Na2HoF5 (space group C222) was studied in ML-r2SCAN meta-GGA, where its electronic permittivity equals 2.00.
LiWCl6 (space group P1) was studied in ML-r2SCAN+U+rVV10 and HSE06, where its electronic permittivity equals 3.97.
Within ML-r2SCAN and HSE06, SrRuO4 (space group P2_1/c) is found to have an electronic permittivity of 3.69.
Sr2LaF7 (space group P3m1) was studied in ML-r2SCAN meta-GGA, where its electronic permittivity equals 2.44.
Zn7Sb2F20 (space group Imm2) was studied in ML-r2SCAN meta-GGA, where its electronic permittivity equals 2.60.
NaMg2InS4 (space group Pmn21) was studied in ML-r2SCAN meta-GGA, where its electronic permittivity by r2SCAN equals 3.96.
Tl2InFO4 (space group P-3m1) was studied in ML-r2SCANh, where its electronic permittivity equals 4.80.
Within ML-HSE06 hybrid DFT, Tl2In3Ga4Cl27 (space group Pccn) is found to have an electronic permittivity of 2.93.
KBaB2AuF12 (space group P1) was studied in ML-r2SCAN meta-GGA, where its electronic permittivity equals 2.13.
MgHfN2 (space group P4/nmm) was studied in ML-HSE06 hybrid DFT, where its electronic permittivity equals 6.32.
KLiZnS2 (space group I-4m2) was studied in ML-HSEsol, where its electronic permittivity equals 4.03.
Within ML-r2SCAN+U and HSE06, K8Fe7CoO16 (space group P6_3/mmc) is found to have an electronic permittivity of 3.75.
Within ML-r2SCAN meta-GGA, rubidium tungstate (space group C2/m) is found to have an electronic permittivity by r2SCAN of 2.56.
Within ML-r2SCAN and HSE06, Ca2AlRuO6 (space group C2/m) is found to have an electronic permittivity of 5.19.
KLi3Te2 (space group C2/m) was studied in ML-r2SCAN meta-GGA, where its electronic permittivity by r2SCAN equals 4.19.
Sr4Sn3O10 (space group I4/mmm) was studied in ML-r2SCAN meta-GGA, where its electronic permittivity equals 3.75.
Within ML-r2SCAN and r2SCAN+rVV10, PaCl5 (space group C2/c) is found to have an electronic permittivity of 3.33.
Within ML-r2SCAN+U and HSE06, CaMnAs4O12 (space group C2/c) is found to have an electronic permittivity of 2.84.
Within ML-r2SCAN meta-GGA, BeIn2Ga8GeN12 (space group Pmn2_1) is found to have an electronic permittivity by r2SCAN of 5.68.
K2SrSn2O6 (space group P2) was studied in ML-r2SCAN meta-GGA, where its electronic permittivity equals 3.29.
Within ML-HSE06 hybrid DFT, NaCaBCO6 (space group C2/c) is found to have an electronic permittivity of 2.41.
Within ML-r2SCAN meta-GGA, Si2RhAu2Se2S4 (space group Cm) is found to have an electronic permittivity by r2SCAN of 9.0.
TbPr3Sc4Se12 (space group P3m1) was studied in ML-HSE06 hybrid DFT, where its electronic permittivity equals 7.61.
Within ML-HSE06 hybrid DFT, RbC4O3N2H4Br (space group P2_1/c) is found to have an electronic permittivity of 2.57.